Machine-learning estimates, not calculations

## LaCuO2(01-12) covered by ZnAl2Te4(100)
estimated r2SCAN+rVV10 results
ideal work of separation: 0.26 J/m^2

## Pb2OClF(010) covered by Pd13Te3(100)
estimated r2SCAN+rVV10 results
remark: this method failed a lab check: work of separation
ideal work of separation: 0.77 J/m^2